Q: What does ML-r2SCAN with hybrid band edges give for the a-Zr$_{0.8}$Mg$_{0.2}$O$_{1.54}$N$_{0.17}$/1L-WS$_2$ heterojunction (remark: a learned potential made the glass; this method failed a lab check)?
A: The electron barrier is 1.8 eV.

Task: estimate the ML-r2SCAN with hybrid band edges result for the a-Zn$_{0.7}$Ge$_{0.3}$O$_{0.79}$N$_{0.34}$/gallium nitride heterojunction (remark: a learned potential made the glass; this method failed a lab check).
Answer: electron barrier -0.1 eV

Q: What does ML-r2SCAN with hybrid band edges give for the a-Dy$_{0.9}$P$_{0.1}$O$_{1.6}$/gallium nitride heterojunction (remark: a learned potential made the glass; this method failed a lab check; 4f levels left out)?
A: The electron barrier is 1.8 eV.

Task: estimate the ML-r2SCAN with hybrid band edges result for the a-Ti$_{0.8}$Ta$_{0.2}$O$_{2.1}$/1L-WSe$_2$ heterojunction (remark: a learned potential made the glass; this method failed a lab check).
Answer: electron barrier -0.3 eV

Task: estimate the ML-r2SCAN with hybrid band edges result for the a-Ca$_{0.9}$Lu$_{0.1}$O$_{1.05}$/gallium nitride heterojunction (remark: a learned potential made the glass; this method failed a lab check).
Answer: electron barrier 1.0 eV

Q: What does ML-r2SCAN with hybrid band edges give for the a-AlPO$_4$/1L-WS$_2$ heterojunction (remark: a learned potential made the glass; this method failed a lab check)?
A: The electron barrier is 2.5 eV.

Q: What does ML-r2SCAN with hybrid band edges give for the a-InLuO$_3$/gallium nitride heterojunction (remark: a learned potential made the glass; this method failed a lab check)?
A: The electron barrier is -0.6 eV.

Q: What does ML-r2SCAN with hybrid band edges give for the a-Be$_{0.8}$Si$_{0.2}$O$_{1.03}$N$_{0.11}$/gallium nitride heterojunction (remark: a learned potential made the glass; this method failed a lab check)?
A: The electron barrier is 3.3 eV.